Machine-learning estimates, not calculations

surrogate HSE06 gives a nearest-neighbor pair of an extra, interstitial H atom and a Ta atom occupying a Ga site in zinc-blende GaAs (F-43m) (remark: shallow levels aren't counted) a distance of the +1/0 level below the conduction band of 0.37 eV.
surrogate HSE06 predicts that I in place of one O atom paired with substitutional La on the Hf sublattice in monoclinic HfO2 (P21/c) (remark: shallow levels aren't counted) has a +2/0 level below the conduction band minimum of 4.32 eV.
ML-estimated HSE06 gives a substitutional Al impurity at the C site paired with a substitutional vanadium impurity at the Si site in 4H-silicon carbide (remark: shallow levels aren't counted) a transition level below conduction band (+2/+1) of 2.71 eV.
ML-predicted HSE06 gives substitutional P on the S site adjacent to substitutional Y on the Zn site in sphalerite (ZnS) (remark: shallow levels aren't counted) a +1/0 level below the conduction band minimum of 3 eV.
ML-predicted HSE06 predicts that a nearest-neighbor pair of Zn substituting for Y and Na in place of one Y atom in bixbyite Y2O3 (remark: shallow levels aren't counted) has a -2/-3 transition level relative to the CBM (downward) of 3.85 eV.
estimated HSE06 gives a complex of C at a Se site and a W vacancy in 2H-WSe2 (P63/mmc) (remark: shallow levels aren't counted) a E_C − ε(-1/-2) of 0.34 eV.
ML-estimated HSE06 gives Zn occupying one Be site adjacent to Y occupying one Be site in wurtzite BeO (P63mc) (remark: shallow levels aren't counted) a E_C − ε(+1/-1) of 2.12 eV.
ML-predicted HSE06 gives carbon substituting for fluorine beside barium on the calcium site in CaF2 (Fm-3m) (remark: shallow levels aren't counted) a ε(+1/0) measured down from the conduction band edge of 4.62 eV.